ML estimates for possibly hypothetical materials (not simulated directly)

[an ML model of the study of a defect (r2SCAN+rVV10, against HSE06's band edges)] NbSbO4 (C2/c, #15), N substitutional on O (N_O) (remark: further charges may be stable): defect formation energy E_f (EF at midgap, most favorable chemical potentials) = 2.1 eV
[ML-r²SCAN] Bi2Ag2Ba (P2_1/m, #11): estimated band gap = 0.0 eV
[ML-r2SCAN+rVV10] IrBS3 (R-3, #148), (10-11) surface plane: ionisation energy = 5.7 eV
[ML-HSE06] WO3(N2O4) (P21) (remark: without LO-TO splitting): highest Γ-point phonon frequency = 1644 1/cm
[ML-r2SCAN with HSE06 band edges] zinc sulfide (ZnS) (P6_3mc, #186), Li substitutional on Zn (Li_Zn), in the growth that favours it most (remark: further charges may be stable): formation energy (EF = Eg/2) = -0.2 eV
[ML-r2SCAN+rVV10 with HSE06 band edges] Sr(0001) on a Cu3AsS4(010) substrate (remark: this method failed a lab check): n-SBH = 0.3 eV
[ML-r²SCAN] Sr8InCu14Ge14Pt (I4/mmm, #139): enthalpy of formation = -0.4 eV atom⁻¹
[ML-r²SCAN] Sb2MgPdO6 (P2_1/c, #14), (1 1 -3) surface plane: ionisation energy = 5.6 eV
[ML-r2SCAN+rVV10 with HSE06 band edges] WC(11-20) on a SrGd2O4(001) substrate (remark: this method failed a lab check; 4f levels left out): n-SBH = 1.7 eV
[ML-r²SCAN] Y2CoSi (Amm2): bulk elastic modulus = 74 GPa
[ML-r2SCAN with HSE06's shift] non-crystalline tantalum gallium oxide (Ga/(Ta+Ga) = 0.21) (remark: a learned potential made the glass; this method failed a lab check): estimated Tauc gap energy ET = 4.7 eV
[ML-r2SCAN+rVV10 with HSE06 band edges] monolayer WSSe (Se side down) on Tl(10-10) (remark: this method failed a lab check): n-SBH = 0.6 eV
[ML-r²SCAN] Ca5As8 (C2/m, #12), (1 3 1) surface plane: ionisation energy = 4.2 eV
[ML-HSE06] CuErO2 (P6_3/mmc, #194): ε_inf = 4.2
[ML-HSE06] C14H8S4 (Pc): estimated band gap = 2.8 eV
[ML-r²SCAN] film of Ru3Pt on a-SiO2 (remark: a learned potential made the glass; this method failed a lab check): metal gate effective work function = 4.6 eV
[ML-HSE06+D3] CuBiOTe2 (P4/nmm, #129): estimated band gap = 0.0 eV
[ML-r2SCAN+rVV10] non-crystalline hafnium lutetium tantalum sodium oxide (Lu/(Hf+Lu+Ta+Na) = 0.27, Ta/(Hf+Lu+Ta+Na) = 0.09, Na/(Hf+Lu+Ta+Na) = 0.07) (remark: a learned potential made the glass): ΔEf = -3.6 eV atom⁻¹
[ML-PBEsol] Sc3ZnGa2 (Cmcm), (100) surface: surface energy σ = 1.4 J/m^2
[ML-r2SCAN+rVV10] InHfRb3K2Br12 (C222, #21): bulk elastic modulus = 15 GPa
[ML-r2SCAN+rVV10 with HSE06 band edges] BaGeF6(01-12) covered by CdCN2(01-12), lattice match 2: ΔEv (CdCN2 relative to BaGeF6) = 4.8 eV
[ML-HSEsol] MgYLiN2 (P3m1, #156): estimated band gap = 3.2 eV
[ML-r2SCAN+rVV10] Y2Sc (P63/mmc), (10-12) surface: WF = 3.2 eV
[ML-r2SCAN with hybrid band edges] a-Y2Ti2O7/1L-WSe2 interface (remark: a learned potential made the glass; this method failed a lab check): conduction-edge offset (Y2Ti2O7 relative to WSe2) = 1.3 eV
[ML-HSE06 + spin-orbit coupling] interface of HgxMg1−xTe (x = 0.6875) with In0.75Al0.25As0.125Sb0.875 on a (001) CdTe substrate (remark: this method failed a lab check): ΔEv (Hg0.6875Mg0.3125Te relative to In0.75Al0.25As0.125Sb0.875) = -0.4 eV
[ML-r2SCAN with HSE06's shift] non-crystalline SiBBaON (21.4 at.% Si, 14.3 at.% B, 6.3 at.% Ba, 33.1 at.% O and 25 at.% N) (remark: a learned potential made the glass; this method failed a lab check): estimated Tauc gap energy ET = 5.0 eV
[ML-r²SCAN] yttrium zirconate (Y2Zr2O7) (C2/m, #12), (1 0 -1) surface plane: ionisation energy = 6.5 eV
[ML-r2SCAN+U] Mn8PbSi15O40 (P-1, #2): conduction-band effective mass = 1.0 m0
[ML-r²SCAN] (H3O)2C2O2N8 (C2/m): enthalpy of formation = -0.1 eV atom⁻¹
[ML-r2SCAN+rVV10 with HSE06 band edges] perovskite CaSnO3(001) covered by TiO2(112) (I4_1/amd): ΔEv (TiO2 relative to CaSnO3) = 0.4 eV
[ML-r2SCAN+rVV10] amorphous Zn76Fe12In8Ag4 oxide (remark: a learned potential made the glass): volumetric mass density = 5.7 g/cm^3
[ML-r²SCAN] ideal β-cristobalite gallium phosphate: estimated band gap = 5.2 eV